# Learned estimates of DFT results

crystal	symmetry	functional	energy offset of the second conduction band from the first [eV]
H14C15O4F4	P21/m	ML-r²SCAN+rVV10	0.03
zirconium titanium tin selenide Zr₃Ti₂Sn₅Se₁₅	R3̄	ML-DFT-r2SCAN	0.00
Rb2SrNp2O7	I4/mmm	ML-DFT-r2SCAN	0.02
copper scandium tin telluride CuScSnTe₃	Pnma	ML-DFT-r2SCAN	0.00
UO2(TeO4)	P21/c	ML-DFT-r2SCAN	0.00
C₁₆H₂₀NiO₁₀	P312	ML-r²SCAN+rVV10	0.12
CsRbZr₄P₆Se₁₂O₁₂	P1̄	ML-DFT-r2SCAN	0.05
AlIBr₂	C2/m	ML-r²SCAN+rVV10	0.48
lutetium bismuth cadmium oxide LuBiCd₂O₆	R3	ML-DFT-r2SCAN	3.79
strontium lanthanum aluminum oxide Sr₂LaAlO₅	Ima2	ML-r²SCAN+rVV10	0.57
YPoCl	P3m1	ML-r²SCAN+rVV10	1.84
niobium oxide trifluoride	Cmc2₁	ML-r²SCAN+rVV10	0.07